Task: estimate the ML-r²SCAN+U result for Ba2NiFe6O12 (space group Fdd2) (remark: without LO-TO splitting).
Answer: highest optical phonon frequency at Γ 768 cm⁻¹

Q: What does ML-r²SCAN+rVV10 give for Ca2YInS5 (calcium yttrium indium sulfide) (space group Cmc2_1, no. 36) (remark: without LO-TO splitting)?
A: The highest optical phonon frequency at Γ is 376 cm⁻¹.

Q: What does ML-r²SCAN+U give for Cu2Ti4O9 (copper titanium oxide) (space group C2/m, no. 12) (remark: without LO-TO splitting)?
A: The highest optical phonon frequency at Γ is 874 cm⁻¹.

Task: estimate the ML-DFT (r2SCAN) result for LiTlMgF6 (space group P42nm) (remark: without LO-TO splitting).
Answer: highest optical phonon frequency at Γ 556 cm⁻¹

Q: What does ML-PBEsol+U give for K4Pd(PO4)2 (space group C2/m) (remark: without LO-TO splitting)?
A: The highest optical phonon frequency at Γ is 1118 cm⁻¹.

Task: estimate the ML-DFT (r2SCAN) result for BaCu2CoSe4 (barium copper cobalt selenide) (space group Ama2, no. 40) (remark: without LO-TO splitting).
Answer: highest optical phonon frequency at Γ 265 cm⁻¹

Task: estimate the ML-HSE06+D3 result for TlIn7Te2Se9 (space group I-42d, no. 122) (remark: without LO-TO splitting).
Answer: highest optical phonon frequency at Γ 233 cm⁻¹

Q: What does ML-r²SCAN+rVV10 give for Cl2O5 (space group P2_1/c, no. 14) (remark: without LO-TO splitting)?
A: The highest optical phonon frequency at Γ is 1261 cm⁻¹.